Surrogate-model predictions.

Ag2BeBr2F2 (P1) | ML-r2SCAN | E_f: -1.57 eV atom⁻¹
Ca2La11In13Rh8Au6 (Cmcm) | ML-r2SCAN | E_f: -0.81 eV atom⁻¹
K3Na2Hf10S20 (P3m1) | ML-r2SCAN+D4 | E_f: -1.80 eV atom⁻¹
K5Mn2GaF12 (P-1) | ML-r2SCANh | E_f: -3.04 eV atom⁻¹